Q: What does ML-r²SCAN give for Sm2SiO4CN2 (#2)?
A: The C11 is 187 GPa.

Task: estimate the ML-r2SCAN+U shifted to the HSE06 gap result for Mo3Ga5O12F (#176).
Answer: predicted optical absorption onset relative to E_g 0.106 eV

Q: What does ML-r2SCAN shifted to the HSE06 gap give for Pd2SrF6 (#139)?
A: The photovoltaic efficiency limit of a 0.5 μm film from direct optical transitions is 4.5 %.

Task: estimate the ML-r²SCAN result for Ga3Ag6La2 (#189).
Answer: interband imaginary permittivity ε″ at 1.5 eV 23.7